Surrogate-model predictions

When F-43m BeTe(100) on Pca21 HfO2(100) is calculated with estimated r²SCAN+rVV10, the ideal work of separation (W$_{sep}$) is 1.2 J/m2.
We ran estimated r²SCAN+rVV10 on P63/mmc Tb(0001) on P-6m2 WN(0001) and found that its ideal work of separation (W$_{sep}$) is 5.2 J/m2.
We ran estimated r²SCAN+rVV10 on trigonal MgBe$_{2}$N$_{2}$(0001)/monoclinic ZrMo$_{2}$O$_{8}$(20$\bar{1}$) and found that its ideal work of separation (W$_{sep}$) is 0.8 J/m2.
When hexagonal AlN(11$\bar{2}$0)/orthorhombic Ca$_{3}$Ti$_{2}$O$_{7}$(110) is calculated with estimated r²SCAN+rVV10, the ideal work of separation (W$_{sep}$) is 2.2 J/m2.
When Fm-3m ScB12(110) on Fd-3m LuIr2(110) is calculated with estimated r²SCAN+rVV10, the ideal work of separation (W$_{sep}$) is 5.2 J/m2.
When Pnma BaH2(001) on F-43m ZnSe(111)B is calculated with estimated r²SCAN+rVV10, the ideal work of separation (W$_{sep}$) is 1.5 J/m2.
When tetragonal XeF$_{2}$(101)/cubic Li$_{3}$NbO$_{4}$(110) is calculated with estimated r²SCAN+rVV10, the ideal work of separation (W$_{sep}$) is 0.7 J/m2.
When tetragonal TeO$_{2}$(101)/tetragonal Na$_{4}$OI$_{2}$(001) is calculated with estimated r²SCAN+rVV10, the ideal work of separation (W$_{sep}$) is 0.4 J/m2.
When hexagonal Y$_{5}$Si$_{3}$(10$\bar{1}$0)/cubic InTe(100) is calculated with estimated r²SCAN+rVV10, the ideal work of separation (W$_{sep}$) is 1.9 J/m2.
We ran estimated r²SCAN+rVV10 on cubic RbF(100)/cubic FeS$_{2}$(100) and found that its ideal work of separation (W$_{sep}$) is 0.3 J/m2.
We ran estimated r²SCAN+rVV10 on orthorhombic FeP$_{2}$(101)/cubic ZnSe(100) and found that its ideal work of separation (W$_{sep}$) is 1.1 J/m2.
We ran estimated r²SCAN+rVV10 on the Ir(001)/N-ended tungsten carbide-type TaN(0001) interface (remark: this method has passed no lab check, and failed one on pairs that react) and found that its separation work is 3.5 J/m2.
We ran estimated r²SCAN+rVV10 on orthorhombic Ag$_{3}$Sn(001)/cubic PrMg$_{2}$(100) and found that its ideal work of separation (W$_{sep}$) is 2.1 J/m2.
We ran estimated r²SCAN+rVV10 on monoclinic Co$_{2}$Al$_{9}$(001)/tetragonal KGa$_{3}$(112) (remark: this method failed a lab check: work of separation) and found that its ideal work of separation (W$_{sep}$) is 1.8 J/m2.
When cubic PrN(100)/orthorhombic SrHfO$_{3}$(010) is calculated with estimated r²SCAN+rVV10, the ideal work of separation (W$_{sep}$) is 1.4 J/m2.
We ran estimated r²SCAN+rVV10 on the Al$_{3}$Sc(111)/CaWO$_{4}$(112) interface (remark: this method failed a lab check: a work of adhesion's change between two substrates) and found that its separation work is 0.9 J/m2.
When Nb(110) on Al-ended LiAlO2(101) (γ-LiAlO2 structure) is calculated with estimated r²SCAN+rVV10 (remark: this method failed a lab check: a work of adhesion's change between two substrates), the separation work is 2.1 J/m2.
We ran estimated r²SCAN+rVV10 on hexagonal Tl(0001)/tetragonal SrS$_{2}$(001) (remark: this method failed a lab check: work of separation) and found that its ideal work of separation (W$_{sep}$) is 0.4 J/m2.
We ran estimated r²SCAN+rVV10 on hexagonal YSi$_{2}$(11$\bar{2}$0)/orthorhombic TiB(101) and found that its ideal work of separation (W$_{sep}$) is 3.1 J/m2.
When rhombohedral Ti$_{5}$Al$_{2}$C$_{3}$(0001)/orthorhombic BaCO$_{3}$(001) is calculated with estimated r²SCAN+rVV10 (remark: this method failed a lab check: work of separation), the ideal work of separation (W$_{sep}$) is 0.9 J/m2.
When P-3m1 SnSe2(0001) on I41/a CaZnF4(112) is calculated with estimated r²SCAN+rVV10, the ideal work of separation (W$_{sep}$) is 0.3 J/m2.
We ran estimated r²SCAN+rVV10 on hexagonal Hf$_{2}$S(10$\bar{1}$2)/orthorhombic MgGeN$_{2}$(100) (remark: this method failed a lab check: work of separation) and found that its ideal work of separation (W$_{sep}$) is 2.8 J/m2.
When RuAl(110) on O-ended PtCoO2(0001) (delafossite structure) is calculated with estimated r²SCAN+rVV10 (remark: this method has passed no lab check, and failed one on pairs that react), the separation work is 3.6 J/m2.
We ran estimated r²SCAN+rVV10 on orthorhombic TiSi(110)/cubic PdCu$_{3}$(100) and found that its ideal work of separation (W$_{sep}$) is 3.1 J/m2.